{"formula": "(111)-oriented Cd2O3 surface", "sg": "P21/c, #14", "case": "from the bulk band edges", "xc": "ML-HSE06", "ionization energy [eV]": 6.38}
{"formula": "(102)-oriented Li2CaZrO4 surface", "sg": "I-42m, #121", "case": "from the bulk band edges", "xc": "ML-r2SCAN", "ionization energy [eV]": 5.46}
{"formula": "TmNb3O9", "sg": "C2/m", "case": "(001) surface, from the bulk band edges", "xc": "ML-r2SCAN", "remark": "4f levels left out", "ionization energy [eV]": 6.54}
{"formula": "(1-11)-oriented MnSnF4 surface", "sg": "P-1, #2", "case": "from the bulk band edges", "xc": "ML-r²SCAN+U", "ionization energy [eV]": 6.20}
{"formula": "cesium hexafluorostannate(IV)", "sg": "Fm-3m, #225", "case": "(110)-oriented surface, from the bulk band edges", "xc": "ML-r²SCAN+rVV10", "ionization energy [eV]": 9.38}
{"formula": "Cs4Cr6(CN)4S9", "sg": "P-1", "case": "(100) surface, from the bulk band edges", "xc": "ML-r²SCAN+rVV10", "ionization energy [eV]": 3.99}
{"formula": "(103)-oriented Ca3Lu2O6 surface", "sg": "I4/mmm, #139", "case": "from the bulk band edges", "xc": "ML-r2SCAN", "ionization energy [eV]": 3.79}
{"formula": "Mg2OSe", "sg": "Pmmn", "case": "(101) surface, from the bulk band edges", "xc": "ML-r2SCAN", "ionization energy [eV]": 5.68}
{"formula": "Mn2Bi2O7", "sg": "R-3", "case": "(10-11) surface, from the bulk band edges", "xc": "ML-r²SCAN+U", "ionization energy [eV]": 5.54}
{"formula": "(02-21)-oriented K2LiAlH6 surface", "sg": "R-3m, #166", "case": "from the bulk band edges", "xc": "ML-r2SCAN", "ionization energy [eV]": 3.89}
{"formula": "(100)-oriented Bi4MnTe7 surface", "sg": "C2/m, #12", "case": "from the bulk band edges", "xc": "ML-HSE06", "ionization energy [eV]": 5.01}
{"formula": "(11-1)-oriented NiS3O9 surface", "sg": "Cc, #9", "case": "from the bulk band edges", "xc": "ML-HSE06", "ionization energy [eV]": 9.26}
{"formula": "(0001)-oriented CuCrO3 surface", "sg": "R-3, #148", "case": "from the bulk band edges", "xc": "ML-r2SCAN", "ionization energy [eV]": 5.12}
{"formula": "(113)-oriented InAl2TiO6 surface", "sg": "P1, #1", "case": "from the bulk band edges", "xc": "ML-r²SCAN+U", "ionization energy [eV]": 4.90}
{"formula": "(100)-oriented Rb4Te3 surface", "sg": "Pnnm, #58", "case": "from the bulk band edges", "xc": "ML-HSE06", "ionization energy [eV]": 3.29}
{"formula": "(110)-oriented manganese hexafluorosilicate surface", "sg": "Fm-3m, #225", "case": "from the bulk band edges", "xc": "ML-HSE06", "ionization energy [eV]": 9.28}
{"formula": "(111)-oriented Y2MnSe4 surface", "sg": "Fd-3m, #227", "case": "from the bulk band edges", "xc": "ML-r²SCAN+rVV10", "ionization energy [eV]": 5.05}
{"formula": "(001)-oriented SrLa2Al2O7 surface", "sg": "I4/mmm, #139", "case": "from the bulk band edges", "xc": "ML-r2SCAN", "ionization energy [eV]": 4.17}
{"formula": "(110)-oriented calcium acetylide surface", "sg": "I4/mmm, #139", "case": "from the bulk band edges", "xc": "ML-r2SCAN", "ionization energy [eV]": 5.26}
{"formula": "strontium molybdate(VI)", "sg": "Pnma, #62", "case": "(001)-oriented surface, from the bulk band edges", "xc": "ML-r2SCAN", "ionization energy [eV]": 7.91}
{"formula": "(100)-oriented Ti3Sn2O10 surface", "sg": "Cmm2, #35", "case": "from the bulk band edges", "xc": "ML-HSE06", "ionization energy [eV]": 8.60}
{"formula": "(21-30)-oriented beryllium sulphide surface", "sg": "P63mc, #186", "case": "from the bulk band edges", "xc": "ML-r2SCAN", "ionization energy [eV]": 6.61}
{"formula": "(100)-oriented Tl2NbO3F surface", "sg": "I4mm, #107", "case": "from the bulk band edges", "xc": "ML-HSE06", "ionization energy [eV]": 5.70}
{"formula": "(101)-oriented La2MoO6 surface", "sg": "I-42m, #121", "case": "from the bulk band edges", "xc": "ML-r2SCAN", "ionization energy [eV]": 6.18}